## (100) LaYMo2N6 surface [Pbca, #61], from the bulk band edges
ML-r2SCAN meta-GGA results
ionisation energy: 5.48 eV

## ZnS0.6875Te0.3125/Zn0.25Mg0.75S, coherently strained to (110)-oriented GaAs
ML-HSE06 + spin-orbit coupling results
remark: this method failed a lab check
VBO (ZnS0.6875Te0.3125 − Zn0.25Mg0.75S): 1.67 eV